* hexagonal PdSiSm [P-62m]: ML-r2SCAN 550 nm reflectance 44.4 %
* Ba3Y3Mg10 [I422]: ML-r2SCAN 550 nm reflectance 58.5 %
* orthorhombic AlPt2Sr2 [Immm]: ML-r2SCAN 550 nm reflectance 50.1 %
* orthorhombic BaGa3Ni5 [Pmm2]: ML-r2SCAN 550 nm reflectance 55.5 %
* tetragonal FeIr2Nb [P4/mmm]: ML-r2SCAN 550 nm reflectance 60.8 %
* orthorhombic Cu4In [Imma]: ML-r2SCAN 550 nm reflectance 62.1 %
* cubic MgSnTi2 [Fm-3m]: ML-r2SCAN 550 nm reflectance 48.9 %
* rhombohedral CFNbZr [R3m]: ML-r2SCAN 550 nm reflectance 46.2 %
* orthorhombic CaCuIr [Pnma]: ML-r2SCAN 550 nm reflectance 52.0 %
* La3B2 [C2/m]: ML-r2SCAN 550 nm reflectance 58.3 %
* orthorhombic DyNiSn4 [Cmcm]: ML-r2SCAN 550 nm reflectance 62.6 %
* monoclinic S5SiY5 [C2/m]: ML-r²SCAN+rVV10 550 nm reflectance 21.8 %
* hexagonal CaGe2Ni3 [P6_3/mmc]: ML-r2SCAN 550 nm reflectance 50.6 %
* rhombohedral As6Ni12ScTi2 [R-3m]: ML-r2SCAN 550 nm reflectance 49.1 %
* cubic AuCaGaNa [F-43m]: ML-r2SCAN 550 nm reflectance 57.0 %
* CoZnGa [P4/nmm]: ML-r2SCAN 550 nm reflectance 48.9 %
* Sc4PdAu3 [Pmmm]: ML-r2SCAN 550 nm reflectance 32.1 %
* monoclinic Ba2GaPt6 [C2/m]: ML-r2SCAN 550 nm reflectance 53.3 %
* Y3SiPt12 [P4/mmm]: ML-r2SCAN 550 nm reflectance 55.8 %
* hexagonal AuLaNi [P-62m]: ML-r2SCAN 550 nm reflectance 56.3 %
* tetragonal CoPd12Sc3Zn4 [I4/m]: ML-r2SCAN 550 nm reflectance 55.8 %
* tetragonal Al4Au4Ba [I4/m]: ML-r2SCAN 550 nm reflectance 58.6 %
* tetragonal Ir8Mg2Ta3Ti3 [P4/mmm]: ML-r2SCAN 550 nm reflectance 53.3 %
* tetragonal BaSi2Y2 [P4/mbm]: ML-r2SCAN 550 nm reflectance 45.9 %
* Zn8Ca2Ta [C2/m]: ML-r2SCAN 550 nm reflectance 61.0 %
* tetragonal Al4AsIr5 [P4/mmm]: ML-r2SCAN 550 nm reflectance 47.0 %
* monoclinic Ag4GeIn [C2/c]: ML-r2SCAN 550 nm reflectance 69.2 %
* trigonal Cu2Pt2ScTe4Zr11 [P-3m1]: ML-r2SCAN 550 nm reflectance 49.5 %
* monoclinic PdPt5Y4 [C2/m]: ML-r2SCAN 550 nm reflectance 49.0 %
* hexagonal CoLa3W [P6_3/mcm]: ML-r2SCAN 550 nm reflectance 60.6 %
* orthorhombic As2Ca6Ge [Fmmm]: ML-r²SCAN+rVV10 550 nm reflectance 32.8 %
* cubic IrMgNi4 [F-43m]: ML-r2SCAN 550 nm reflectance 63.8 %